Predictions of a model fitted to DFT for materials that may not exist (not simulated directly)

BaAg$_2$SnS$_4$(011) [I222]
functional: ML-DFT-r2SCAN
surface energy: 0.41 J/m²

AgHg$_2$GaSe$_4$(101) [I-42m], from the bulk band edges
functional: ML-DFT-HSE06
ionization energy: 5.93 eV

Ta [Im-3m], dilute Si solute
functional: ML-DFT-r2SCAN
heat of solution from its element: -0.68 eV

TiPtZn$_2$ [F-43m]
functional: ML-DFT-r2SCAN
predicted band gap: 0.00 eV